Machine-learning estimates, not calculations

{"compound": "bcc Cs(110)/orthorhombic Co2Si(101) stack", "method": "estimated r2SCAN+rVV10", "W_sep [J/m^2]": 1.12}
{"compound": "I41md TaAs(103) on Fm-3m LiH(100)", "method": "estimated r2SCAN+rVV10", "remark": "this method failed a lab check: work of separation", "W_sep [J/m^2]": 0.68}
{"compound": "trigonal Sb2Te(0001)/hexagonal Pd2Si(0001) stack", "method": "estimated r2SCAN+rVV10", "W_sep [J/m^2]": 1.26}
{"compound": "hexagonal Ti2AlC(0001)/hexagonal Zr(0001) stack", "method": "estimated r2SCAN+rVV10", "W_sep [J/m^2]": 3.89}
{"compound": "Ta3N5(011) (pseudobrookite type)–Nb(110) interface", "method": "estimated r2SCAN+rVV10", "remark": "this method failed its lab check", "W_sep [J/m^2]": 2.76}
{"compound": "tetragonal Hf3Si2(100)/cubic YZn(111) stack", "method": "estimated r2SCAN+rVV10", "W_sep [J/m^2]": 3.06}
{"compound": "cubic ThN(111)/Td-WTe2(001) stack", "method": "estimated r2SCAN+rVV10", "W_sep [J/m^2]": 1.75}
{"compound": "orthorhombic LaGaO3(100)/orthorhombic SrSnO3(101) stack", "method": "estimated r2SCAN+rVV10", "W_sep [J/m^2]": 1.77}
{"compound": "AlB2-type YSi2(10-11)/rhombohedral RbSmO2(0001) stack", "method": "estimated r2SCAN+rVV10", "remark": "this method failed a lab check: work of separation", "W_sep [J/m^2]": 0.3}
{"compound": "I4/mmm Pr2O2Te(101) on I41/a HfGeO4(112)", "method": "estimated r2SCAN+rVV10", "W_sep [J/m^2]": 1.18}
{"compound": "rock-salt TbTe(100)/orthorhombic Cs2P3(111) stack", "method": "estimated r2SCAN+rVV10", "remark": "this method failed a lab check: work of separation", "W_sep [J/m^2]": 0.42}
{"compound": "tetragonal TaO2(100)/orthorhombic NbB(001) stack", "method": "estimated r2SCAN+rVV10", "W_sep [J/m^2]": 2.17}
{"compound": "P4/mbm Mo3B2(100) on Fm-3m PbSe(100)", "method": "estimated r2SCAN+rVV10", "remark": "this method failed a lab check: work of separation", "W_sep [J/m^2]": 2.67}
{"compound": "P4/mmm Ba2Nb5O9(001) on Cmcm Zr3AlN(021)", "method": "estimated r2SCAN+rVV10", "W_sep [J/m^2]": 2.5}
{"compound": "bcc Na(110)/C40 TaGe2(0001) stack", "method": "estimated r2SCAN+rVV10", "W_sep [J/m^2]": 1.17}
{"compound": "α-Pt2Si(112)/hexagonal Zn(0001) stack", "method": "estimated r2SCAN+rVV10", "W_sep [J/m^2]": 2.15}
{"compound": "monoclinic TaSb2(10-1)/A15 Nb3Au(100) stack", "method": "estimated r2SCAN+rVV10", "W_sep [J/m^2]": 2.57}
{"compound": "hexagonal Ni3N(10-11)/rock-salt InTe(111) stack", "method": "estimated r2SCAN+rVV10", "W_sep [J/m^2]": 2.47}
{"compound": "bcc Mo(110)/bcc Na(110) stack", "method": "estimated r2SCAN+rVV10", "W_sep [J/m^2]": 1.49}
{"compound": "tetragonal MnIr(112)/CsCl-type TlCl(100) stack", "method": "estimated r2SCAN+rVV10", "remark": "this method failed a lab check: work of separation", "W_sep [J/m^2]": 0.83}
{"compound": "6H SiC(0001)B/trigonal SnS2(0001) stack", "method": "estimated r2SCAN+rVV10", "W_sep [J/m^2]": 1.09}
{"compound": "body-centered tetragonal In(101)/orthorhombic LaScO3(001) stack", "method": "estimated r2SCAN+rVV10", "remark": "this method failed a lab check: work of separation", "W_sep [J/m^2]": 0.8}
{"compound": "hexagonal HfB2(11-20)/tetragonal Nb21S8(100) stack", "method": "estimated r2SCAN+rVV10", "W_sep [J/m^2]": 4.78}
{"compound": "cubic CeO2(111)/orthorhombic PtF4(110) stack", "method": "estimated r2SCAN+rVV10", "W_sep [J/m^2]": 1.04}
{"compound": "Pnma Sr2Sn(100) on Fm-3m Cs2ZrCl6(100)", "method": "estimated r2SCAN+rVV10", "W_sep [J/m^2]": 0.27}
{"compound": "P6/mmm BaAg5(10-10) on Immm Nb3B4(001)", "method": "estimated r2SCAN+rVV10", "W_sep [J/m^2]": 2.66}
{"compound": "body-centered tetragonal In(101)/antifluorite Rh2P(111) stack", "method": "estimated r2SCAN+rVV10", "W_sep [J/m^2]": 2.21}
{"compound": "hexagonal Ru(0001)/orthorhombic BaCu2Se2(001) stack", "method": "estimated r2SCAN+rVV10", "remark": "this method failed a lab check: work of separation", "W_sep [J/m^2]": 2.73}
{"compound": "Im-3m Na(110) on Fd-3m ZrMo2(100)", "method": "estimated r2SCAN+rVV10", "W_sep [J/m^2]": 1.35}
{"compound": "cubic BaMoO3(100)/cubic SnF3(100) stack", "method": "estimated r2SCAN+rVV10", "remark": "this method failed a lab check: work of separation", "W_sep [J/m^2]": 1.85}
{"compound": "orthorhombic PtGe(011)/CdSb-type ZnAs(001) stack", "method": "estimated r2SCAN+rVV10", "remark": "this method failed a lab check: work of separation", "W_sep [J/m^2]": 1.33}
{"compound": "Ta2C(0001) (anti-CdI2 type)–Hf(0001) interface", "method": "estimated r2SCAN+rVV10", "remark": "this method has passed no lab check, and failed one on pairs that react", "W_sep [J/m^2]": 4.77}